Source of all values: a machine-learned model estimating the named method's output, not calculations or measurements. Some random noise has been added.

What does ML-predicted DFT (r2SCAN) give for the relaxed adhesion energy (work per area to split the interface, minimized over which surface keeps the impurity) of the Pb (111)/Hf-terminated HfB2 (0001) (aluminium diboride type) junction incorporating 13.1 atoms of hydrogen per square nanometre (remark: not checked against measurements)? about 0.6 J m-2.
The value we adopt for the ML-predicted DFT (r2SCAN) relaxed film-substrate work of separation of a film of TiAl (101) on HfO2 (-111) (baddeleyite structure) with boron at an areal density of 9.9 nm^-2 at the interface (remark: not checked against measurements) is about 1.0 J m-2.
The value we adopt for the ML-predicted r2SCAN+rVV10 work of adhesion (energy per area to part the interface into relaxed surfaces, leaving the impurity where the energy is lower) of the Sn (100)/ZrN (001) (rock salt type) junction incorporating manganese at a coverage of 0.83 ML (remark: this method has passed no lab check, and failed one on pairs that react) is 2.9 J m-2.
For reference, the ML-predicted r2SCAN+rVV10 work of adhesion (energy per area to part the interface into relaxed surfaces, leaving the impurity where the energy is lower) for the W (110)-on-WO2 (111) (tugarinovite type) interface carrying 0.94 ML of magnesium (remark: this method has passed no lab check, and failed one on pairs that react) is 2.3 J m-2.
The relaxed adhesion energy (work per area to split the interface, minimized over which surface keeps the impurity) obtained with ML-predicted r2SCAN+rVV10 for a layer of RuAl (110) on a substrate of ZrO2 (111) (baddeleyite structure) with silicon at 10.1 atoms per nm² sandwiched between them (remark: this method failed a lab check: a work of adhesion's change between two substrates) is 1.4 J m-2.
The impurity-modified work of separation that ML-predicted r2SCAN+rVV10 assigns to the interface between Au (111) and SrO (001) (rock salt type) containing an amount of carbon equivalent to 1/4 ML (remark: this method failed a lab check: a work of adhesion's change between two substrates) is about 1.7 J m-2.
The predicted work of separation (relaxed separated slabs minus the joined interface, per unit area, with the impurity on its preferred side) for Cd (0001) on Ti2N (110) (anti-rutile type) with hydrogen at a dose of 1.3e15 cm^-2 trapped beneath the film (remark: not checked against measurements), using ML-predicted DFT (r2SCAN), is 0.68 J m-2.
Applied to Ir (111)/ZnGa2O4 (001) (spinel type) with an amount of chlorine equivalent to 0.81 ML between film and substrate (remark: this method failed a lab check: a work of adhesion's change between two substrates), ML-predicted r2SCAN+rVV10 gives the work of separation (relaxed, with the impurity staying on whichever surface gives the lower energy) as 0.7 J m-2.
For the relaxed work of separation (cost per unit area of detaching the film, with the impurity on the more favourable face) of Cr (110) on TaN (110) (rock salt structure) with oxygen at 9.8 atoms per nm² trapped beneath the film (remark: not checked against measurements), ML-predicted DFT (r2SCAN) yields 1.5 J m-2.
For reference, the ML-predicted DFT (r2SCAN) relaxed separation energy per unit area for RuAl (110) in contact with Al2O3 (100) (β-gallia structure) across an interface containing a sheet density of 1.0e15 fluorine atoms per cm² (remark: not checked against measurements) is 0.1 J m-2.
